{"compound": "alpha-Zr₂N₂S", "method": "ML-r2SCAN meta-GGA", "bulk modulus [GPa]": 171}
{"compound": "NaN₆HO₄Br₂·2H₂O", "space_group": "P2₁/c, monoclinic", "method": "ML-r2SCAN+rVV10", "mean electron mass [m_e]": 9.3}
{"compound": "ordered Mg₀.₈Cd₀.₂O", "space_group": "Immm, orthorhombic", "system": "(150) surface plane", "method": "ML-RPBE", "adsorption energy of S by RPBE [eV]": 0.73}
{"compound": "hexagonal C(0001)/LiNbO₃(112̄0) interface", "method": "ML-r2SCAN+rVV10", "remark": "this method failed a lab check", "work of separation [J/m²]": 0.27}
{"compound": "SmThF₇", "space_group": "P2₁, monoclinic", "method": "ML-r2SCAN meta-GGA", "static permittivity": 9.6}
{"compound": "LiSrLuS₃", "space_group": "I4mm, tetragonal", "method": "ML-r2SCAN meta-GGA", "energy of formation [eV/atom]": -2.18}
{"compound": "HgTe", "space_group": "P6₃/mmc, hexagonal", "system": "mercury–tellurium anti-site defect pair, charge: 0", "method": "ML-r2SCAN+rVV10", "energy to exchange two nearby atoms [eV]": 1.62}
{"compound": "Cs₃MgH₅", "space_group": "I4/mcm, tetragonal", "system": "(101) surface plane", "method": "ML-r2SCAN meta-GGA", "surface energy [J/m2]": 0.22}